Surrogate-model predictions

ML-DFT-r2SCAN gives diffusion of C-site vanadium via C vacancies in rock-salt titanium monocarbide a migration barrier of 4.36 eV.